Surrogate-model predictions

crystal	symmetry	case	theory	remark	result
In2O3	-	interstitial P [+3], bixbyite	ML-predicted HSE06	-	migration barrier 1.67 eV
monoclinic ZrO2	P21/c	Ga on Zr's site next to S on O's site	ML-predicted HSE06	-	defect-pair binding energy for Ga_Zr(+1) + S_O(+6) → Ga_Zr–S_O(+7) 2.5 eV
hexagonal GeO2	-	1NN complex of substitutional Li on the Ge site with H at an interstitial site	ML-HSE06	-	energy gain upon Li_Ge(-3) + H_i(+1) → Li_Ge–H_i(-2) 3.53 eV
wurtzite GaN	-	complex of an interstitial Ni atom and substitutional Cd on the Ga site at nearest-neighbour separation	ML-HSE06	-	reaction energy gain for Cd_Ga(-1) + Ni_i(+1) → Cd_Ga–Ni_i(0) 0.85 eV
diamond cubic Si	-	Mn interstitial and an interstitial Mn atom side by side	surrogate HSE06	-	binding energy (positive if they attract) (Mn_i(0) + Mn_i(0) → Mn_i–Mn_i(0)) 1.13 eV
Hf0.5Zr0.5O2 in hafnia's polar orthorhombic form, with Hf and Zr in alternate (001) planes	-	nearest-neighbor pair of a P atom occupying a Zr site and O at a Hf site	surrogate HSE06	-	binding energy associated with O_Hf(-1) + P_Zr(+1) → O_Hf–P_Zr(0) 1.08 eV
cuprite Cu2O	-	C substituting for O next to a Sc atom occupying a Cu site	ML-predicted HSE06	shallow levels aren't counted	transition level above valence band (+1/0) 0.84 eV
ferroelectric orthorhombic HfO2	-	interstitial F next to interstitial Li	ML-estimated HSE06	-	binding energy for F_i(-1) + Li_i(-1) → F_i–Li_i(-2) 0.35 eV